P63mc MgTe(10-10) on P-4m2 AlInP2(100) [zincblende (110)], fit 2 | ML-r2SCAN+rVV10 (remark: this method failed a lab check) | interface separation energy 0.6 J/m2
K2HAsO3·5H2O (space group Pmn21) | ML-HSE | electronic contribution to the dielectric constant 2.2
CaCd2ZnS4 (space group Pc) | ML-HSE | estimated band-gap energy 3.0 eV
K2HfO3 (space group C2/m) | ML-r²SCAN | electron band mass 0.7 m₀
CaTiGa3Sn2Ir2 (space group P-62m) | ML-GGA-PBEsol | shear modulus 49 GPa
YCrTeO6 (10-12) surface (space group P-31c), from the bulk band edges | ML-r²SCAN | ionization potential 6.6 eV
KSc2Hf4B10O2 (0001) surface (space group P-6m2) | ML-r²SCAN | work function 2.6 eV
MnSc3N4 (space group Cmmm) | ML-r²SCAN | intrinsic resistivity at 300 K 53 uOhm cm